These calculated values have been blurred a little, so none is exact.

Using approximate r²SCAN with HSE06 band edges, we find that the electron injection barrier for Ta2AlC/diamond(100) (remark: this method failed its lab check) is 4.01 eV.
In approximate HSE06 with spin–orbit coupling, the conduction band offset of In0.6875Al0.3125P with respect to In0.0625Ga0.9375As associated with an InGaAs (In fraction 0.0625)/InAlP (In fraction 0.6875) heterostructure, (001) orientation, at the in-plane lattice constant of GaAs is about 0.3 eV.
As for the (Sn_Ga + Te_As) complex in GaAs, the complex binding energy for neutral pair from neutral constituents (isolated defects minus complex) with approximate HSE comes out at 0.0 eV.
As for an AlGaP (Al fraction 0.25)/GaP heterostructure, (001) orientation, at the in-plane lattice constant of GaP, the conduction band offset of GaP with respect to Al0.25Ga0.75P with approximate HSE06 with spin–orbit coupling comes out at -0.19 eV.
Checked the approximate r²SCAN+rVV10 with HSE06 band edges valence band offset of Ca4P2O with respect to PbCl2 for Ca4P2O(001) on top of PbCl2(100) and got about 3.6 eV.
Question: For largely disordered TlW on amorphous ZrO2 with 2 O/nm² between them (remark: a learned potential made the glass), what is the work of adhesion W_ad for rigid separation in approximate r²SCAN? Answer: about 1.62 J/m2.
With the approximate HSE functional, the impurity segregation energy (interface minus bulk GaAs) for Cu as an interstitial at the interface of AlAs on GaAs(001) (1.56×10¹⁴ per cm²) works out to about -0.15 eV.
The approximate r²SCAN result for the metastable (−1/0) thermodynamic transition level above the valence band edge of the (Li_Ga + N_O) complex in β-Ga2O3 (C2/m, no. 12) is about 1.71 eV.
Question: For the P_Si defect coordinated to 6 Ti and 2 Si at site 3 in plane 1 of Si/a-Ti0.50Si0.50 junction sample 11, what is the ΔE_seg (bulk reference) in approximate HSE06 (VASP, unrelaxed, k points: 2, spin: True)? Answer: about -0.93 eV.
For interstitial Cu at the AlAs/GaAs(001) interface (1.56 × 10¹⁴ atoms per square centimeter), the impurity segregation energy (interface minus bulk AlAs) expected from approximate HSE is 0.0 eV.
Density functional theory with approximate HSE puts the (+1/+3) thermodynamic transition level above the valence band edge for the (Al_Zn + Vac_O) complex in monoclinic InGaZnO4 (P2/m, no. 10, ordered alloy) at about 2.95 eV.
In the case of O incorporated on the As sublattice at the AlAs-on-GaAs(001) interface (1.56 × 10¹⁴ atoms per square centimeter) (remark: a nearly equal site gives another shift), the change in the band offsets of AlAs relative to GaAs from approximate HSE is 0.04 eV.
Approximate HSE puts the complex binding energy for N_O^+5 + Vac_O^+2 -> (N_O–Vac_O)^+7 (isolated defects minus complex) for the (N_O + Vac_O) complex in anatase TiO2 (I4_1/amd, no. 141) (remark: N_O–v_O(+7) may not be converged; a level of N_O–v_O may be missing) at -0.66 eV.
We consider vacancy-mediated Mg diffusion on the Au sublattice in Au, for which the approximate r²SCAN vacancy formation energy is about 0.27 eV.
